| Formula | Symmetry | Method | High-frequency dielectric constant |
|---|---|---|---|
| ScPSe2S2 | No. 2 | ML-HSE06 | 5.67 |
| Ba5Ta4Te15 | P-3m1 | ML-r2SCAN | 14.1 |
| Rb2Sn4TeBr8 | I4/m | ML-HSEsol | 4.61 |
| Zr2Nd2O7 | No. 113 | ML-HSEsol | 4.21 |
| BeNa2BaK2O8 | No. 8 | ML-r2SCAN | 2.63 |
| Sn3B3O7F | No. 33 | ML-HSE06 | 3.51 |
| SnCoLi4O6 | No. 5 | ML-HSE06 | 4.40 |
| Mn2MgK3As3 | No. 111 | ML-r2SCAN+rVV10 and HSE06 | 6.40 |
| Nb2Ba5O10 | No. 36 | ML-r2SCANh | 3.82 |
| ErSi2BO7 | P21212 | ML-r2SCAN | 2.92 |
| ZnVTaMgS8 | No. 2 | ML-HSE06 | 7.31 |
| Zn7Mg4O11 | No. 9 | ML-r2SCAN | 3.63 |
| Mg5Sr7Si8O28 | No. 1 | ML-r2SCAN | 2.69 |
| GeSb2Se6 | No. 2 | ML-HSE06 | 8.8 |
| FeGa2Zn2AlO8 | No. 148 | ML-HSE06 | 3.82 |
| HfCoS3 | No. 62 | ML-r2SCAN | 11.6 |